Au (space group Fm-3m), dilute Si solute
functional: ML-r2SCAN
ΔH_sol (elemental solute reference): 0.98 eV